crystal & symmetry & case & theory & remark & transition level above valence band (0/-1) [eV] \\
\hline
Ag1 Ba1 Er1 S3 & C2/m & sulfur-on-silver antisite defect (S_Ag) & ML-r²SCAN with HSE06 band edges & further charges may be stable; 4f levels left out & 0.46 \\
O1 S1 Zr1 & P213 & fluorine atom occupying an oxygen lattice site (F_O) & ML-r²SCAN with HSE06 band edges & further charges may be stable & 3.42 \\
Cs5 F14 Nb1 Zn2 & Pc & cesium-on-niobium antisite defect (Cs_Nb) & ML-DD-RSH-CAM & further charges may be stable & 3.52 \\
Ga1 S1 & P63/mmc & chlorine atom occupying a sulfur lattice site (Cl_S) & ML-HSE & further charges may be stable & 1.81 \\
Sr3B2S6 & C2/c & N on S's site & ML-r²SCAN with HSE06 band edges & further charges may be stable & 1.36 \\
Be5 Ga6 O14 & P21/c & nitrogen atom occupying an oxygen lattice site (N_O) & ML-r²SCAN with HSE06 band edges & further charges may be stable & 2.27 \\
S2 Ti1 & R-3m & aluminum atom occupying a titanium lattice site (Al_Ti) & ML-HSE & further charges may be stable & 0.00 \\
Bi1 Si1 Te3 & R-3 & nitrogen atom occupying a tellurium lattice site (N_Te) & ML-r²SCAN+rVV10 with HSE06 band edges & further charges may be stable & 0.00 \\